Machine-learning estimates, not calculations

According to ML-predicted r²SCAN+rVV10, P21/c TaON(100) on Fm-3m Rb2PtCl6(111) has a work of separation per unit area of 0.3 J m-2. According to ML-predicted r²SCAN+rVV10, YAg (111) on YNiBi (110) (remark: this method failed a lab check: work of separation) has a work of separation per unit area of 2 J m-2. At the ML-predicted r²SCAN+rVV10 level, HoHg (100) on Li2Te (110) (remark: this method failed a lab check: work of separation) shows a work of separation per unit area of 1 J m-2. At the ML-predicted r²SCAN+rVV10 level, P-3m1 PtTe2(0001) on P21/m NbSe3(10-1) shows a work of separation per unit area of 0.3 J m-2. At the ML-predicted r²SCAN+rVV10 level, LaMg (100) on CaAg (010) shows a work of separation per unit area of 1.1 J m-2. At the ML-predicted r²SCAN+rVV10 level, LaZn5 (0001) on Rh (110) shows a work of separation per unit area of 4.2 J m-2. At the ML-predicted r²SCAN+rVV10 level, the RuAl (110)/YTaO4 (−111) (M′-fergusonite type) interface (remark: this method failed a lab check: a work of adhesion's change between two substrates) shows an interface separation energy of 1.2 J m-2. According to ML-predicted r²SCAN+rVV10, CaCN2 (01-12) on CdP2 (100) has a work of separation per unit area of 0.7 J m-2. At the ML-predicted r²SCAN+rVV10 level, HoRh (100) on Ca3Ti2O7 (100) (remark: this method failed a lab check: work of separation) shows a work of separation per unit area of 1.7 J m-2. At the ML-predicted r²SCAN+rVV10 level, NaCl (100) on CeO2 (111) shows a work of separation per unit area of 0.3 J m-2. According to ML-predicted r²SCAN+rVV10, Zn (0001) on hexagonal CdSe (10-10) (remark: this method failed a lab check: work of separation) has a work of separation per unit area of 0.6 J m-2. At the ML-predicted r²SCAN+rVV10 level, Pnnm NiSb2(101) on Im-3m Cr(110) shows a work of separation per unit area of 2.6 J m-2. According to ML-predicted r²SCAN+rVV10, Pt(111) on MgCO3(10−14) (calcite structure) (remark: this method failed a lab check: a work of adhesion's change between two substrates) has an interface separation energy of 0.6 J m-2. According to ML-predicted r²SCAN+rVV10, SrNb4O6 (001) on NiAl (110) has a work of separation per unit area of 1.5 J m-2. According to ML-predicted r²SCAN+rVV10, Ti2AlC (0001) on TaMoN (001) has a work of separation per unit area of 3.4 J m-2. According to ML-predicted r²SCAN+rVV10, HfB2 (10-11) on Ni3P (101) has a work of separation per unit area of 4 J m-2. According to ML-predicted r²SCAN+rVV10, the Ca (001)/Ti-terminated Ti3AlC2 (0001) (312 MAX type) interface (remark: this method has passed no lab check, and failed one on pairs that react) has an interface separation energy of 2 J m-2. At the ML-predicted r²SCAN+rVV10 level, Ti2C (100) on MoB (001) shows a work of separation per unit area of 4.8 J m-2. At the ML-predicted r²SCAN+rVV10 level, Im-3m Cr(111) on R-3m RbSmO2(0001) (remark: this method failed a lab check: work of separation) shows a work of separation per unit area of 0.4 J m-2. At the ML-predicted r²SCAN+rVV10 level, P63/mmc Hf(10-10) on Pnnm CuSe2(010) shows a work of separation per unit area of 4.3 J m-2. According to ML-predicted r²SCAN+rVV10, TiB (001) on PbZrO3 (001) (remark: this method failed a lab check: work of separation) has a work of separation per unit area of 3.4 J m-2. According to ML-predicted r²SCAN+rVV10, the Os (0001)/CoSi2 (111) (fluorite type) interface (remark: this method has passed no lab check, and failed one on pairs that react) has an interface separation energy of 4.5 J m-2. According to ML-predicted r²SCAN+rVV10, the CuPd (110)/Nb2C (01−11) (anti-CdI2 type) interface (remark: this method has passed no lab check, and failed one on pairs that react) has an interface separation energy of 3.6 J m-2. According to ML-predicted r²SCAN+rVV10, Fe3O4 (100) on SrNbO3 (010) has a work of separation per unit area of 2.7 J m-2. According to ML-predicted r²SCAN+rVV10, I4/mmm TiH2(101) on R-3m NaHoS2(10-14) (remark: this method failed a lab check: work of separation) has a work of separation per unit area of 0.7 J m-2. At the ML-predicted r²SCAN+rVV10 level, Fm-3m Pt(111) on R-3m RbLuO2(0001) (remark: this method failed a lab check: work of separation) shows a work of separation per unit area of 0.7 J m-2. At the ML-predicted r²SCAN+rVV10 level, TaO2 (100) on YSi (001) shows a work of separation per unit area of 1.5 J m-2. According to ML-predicted r²SCAN+rVV10, TaSb2 (10-1) on Hf3Te2 (001) has a work of separation per unit area of 0.4 J m-2. According to ML-predicted r²SCAN+rVV10, Ga (100) on Nb (110) has a work of separation per unit area of 3.5 J m-2. According to ML-predicted r²SCAN+rVV10, Re(0001) on ZrO2(001) (baddeleyite structure) (remark: this method failed a lab check: a work of adhesion's change between two substrates) has an interface separation energy of 1.7 J m-2. At the ML-predicted r²SCAN+rVV10 level, P63/mmc Mg(0001) on Immm Sr2PdO3(001) (remark: this method failed a lab check: work of separation) shows a work of separation per unit area of 1 J m-2. At the ML-predicted r²SCAN+rVV10 level, Ibam Ti6Ge5(011) on Pnma LaScO3(111) (remark: this method failed a lab check: work of separation) shows a work of separation per unit area of 2 J m-2.